According to ML-r2SCAN+rVV10 with HSE06 band edges, the Sr2B2O5(100) (P21/c)/InP(110) (F-43m) heterointerface has a valence offset (film less substrate) of -2.48 eV. According to ML-r2SCAN+rVV10 with HSE06 band edges, 1L-MoSSe (Se side down) supported on HfSiS (remark: this method failed a lab check) has an electron barrier of 1.17 eV. At the ML-r²SCAN level, a (101) slab of monoclinic Ba3Sr2Mg3 (space group C2/m) shows an adsorption energy of H2O by r2SCAN of -0.82 eV. At the ML-r²SCAN level, RhSb deposited on Ge(111) shows an interface energy of 0.40 J/m². At the ML-r2SCAN+rVV10 level, amorphous Hf73Cu15Si12 oxide (remark: a learned potential made the glass) shows a formation energy of -3.37 eV/atom. According to ML-r2SCAN with HSE06 band edges, La4Rh3 deposited on AlGaSb2(110) (remark: this method failed a lab check) has an electron barrier of 0.29 eV. At the ML-r2SCAN with HSE06 band edges level, PdZn deposited on AlP(001) (remark: this method failed a lab check) shows an electron barrier of 0.81 eV. According to ML-r²SCAN, a (11-1) slab of monoclinic KTlSiS3 (space group C2/m) has a surface energy of 0.15 J/m². At the ML-r2SCAN, quasi-harmonic to first order level, GdTa3N6 (space group P21/m) shows a mean linear thermal expansion at 300 K by r2SCAN of 8.6 10⁻⁶/K. At the ML-r²SCAN level, MgHf3Cu4 (space group I4/mmm) shows a plasma frequency of 3.71 eV. According to ML-r2SCAN with hybrid band edges, an amorphous Hf0.9Al0.1O1.95/InAs gate stack (remark: a learned potential made the glass; this method failed a lab check) has an electron barrier of 3.46 eV. At the ML-r²SCAN level, amorphous Si76Mg14O10 at 2.383 g/cm³ (remark: a learned potential made the glass) shows a static dielectric constant of 15.8.